To the reader: each result here is what a machine-learned model estimates the named functional would give, not a calculation or measurement. Some random noise has been added.

Next is C occupying one Si site at the junction of ScSi (CrB type) and SiGe(001) (remark: an idealized interface), where ML-r2SCAN puts the minimum segregation energy (interface minus semiconductor interior, at the most favourable site) at -1.22 eV.
The ML-r2SCAN result for the dopant segregation energy (positive if the dopant prefers the semiconductor interior to every interface site) of one Pt atom in an interstitial position at the Mo3Ga/Si(001) interface (remark: an idealized interface) is about -2.5 eV.
With exchange and correlation described by ML-HSE06, the pair binding energy (neutral charge states, negative if unbound) for an extra Ni atom between lattice sites as a nearest neighbour of interstitial Ni in 4H-SiC is 1.4 eV.
The bulk-to-interface transfer energy (dopant energy at the best interface site minus that in the semiconductor) for Hf at an interstitial site at the Si(001) face beneath a layer of Zr3Ga2 (remark: an idealized interface), according to ML-r2SCAN, is about -1.4 eV.
In this work, the dopant segregation energy (best interface site relative to the semiconductor interior, negative if the interface is preferred) for a single Hf interstitial at the interface of Sr on Si(111) (remark: an idealized interface) at the ML-r2SCAN level is -1.5 eV.
What does ML-HSE06 give for the pair stabilization energy (energy saved by combining two neutral defects into a neutral complex) of a vacancy left by a missing O atom directly beside one Fe atom in place of a host Be atom in BeO (P63mc)? about 1.46 eV.
According to ML-HSE06, the overall binding energy for the dopant-decorated vacancy C3NV in Si (Fd-3m) (remark: all defects neutral) equals 4.6 eV.
Here the binding energy for the Sn_Ge substitutional defect as a nearest neighbour of one La atom in place of a host Ge atom in SiGe (F-43m) (remark: all defects neutral) is given by ML-HSE06 as about 0.1 eV.
Q: What is the ML-HSE06 pairing energy (isolated neutral defects minus neutral pair, positive if bound) for one Ru atom in place of a host Si atom and an extra Li atom between lattice sites side by side in SiGe, ordered as zinc blende (the real alloy is random)? A: 1.4 eV.
The impurity-modified work of separation obtained with ML-r2SCAN+rVV10 for Fe(110) on MnP-type NiGe(011) with B at a coverage of 1/3 ML where the two meet (remark: this method has passed no lab check, and failed one on pairs that react) is about 3.2 J/m².
We report the ML-HSE06 sequential binding energy (energy with which the preformed neutral cluster holds one further neutral interstitial) for Ti at an interstitial site held at a vacant site bordered by four C in substitutional positions in germanium as about 5.0 eV.
With exchange and correlation described by ML-r2SCAN+rVV10, the relaxed work of adhesion for a film of Cu(111) on In2O3(01-12) (corundum structure) with H at a coverage of 0.81 ML at the interface (remark: this method failed a lab check: a work of adhesion's change between two substrates) is 1.1 J/m2.
The ML-r2SCAN result for the interfacial work of separation of a film of Cu(001) on corundum-type Al2O3(11-20) with Cr at an areal density of 2.8 nm^-2 at the interface (remark: not checked against measurements) is 0.7 J/m².
Modelling Li at an interstitial site at the junction of Rh2Si and Si(111) (remark: an idealized interface) with ML-r2SCAN, one finds that the interface segregation energy (lowest-energy interface site minus semiconductor bulk site) is about -0.97 eV.
